Estimates for ideal, clean interfaces

* palladium(100) [Fm-3m] on an indium arsenide (110) [F-43m] substrate: ML-estimated r²SCAN+rVV10 (remark: this method failed a lab check: work of separation) work of separation 2.71 J/m²
* Pmmn Ag3Sn(001) on P63/mmc Dy(0001): ML-estimated r²SCAN+rVV10 work of separation 2.43 J/m²
* Nb5Te4(100) [I4/m] on a Fe3Al2Si4(010) [Cmcm] substrate: ML-estimated r²SCAN+rVV10 work of separation 2.21 J/m²
* iridium oxide (101) [P42/mnm] on a sodium bromide (110) [Fm-3m] substrate: ML-estimated r²SCAN+rVV10 (remark: this method failed a lab check: work of separation) work of separation 0.78 J/m²
* P4/mmm NbRu(101) on F-43m CdTe(111)B: ML-estimated r²SCAN+rVV10 (remark: this method failed a lab check: work of separation) work of separation 1.98 J/m²
* Fdd2 PdF4(010) on Cmc21 Si2N2O(110): ML-estimated r²SCAN+rVV10 work of separation 2.5 J/m²
* P4/mmm K2PdCl4(100) on C2/c LaNbO4(22-1): ML-estimated r²SCAN+rVV10 work of separation 0.41 J/m²
* tantalum disulfide (0001) [P63/mmc] on a pentatantalum trisilicide (110) [I4/mcm] substrate: ML-estimated r²SCAN+rVV10 work of separation 2.4 J/m²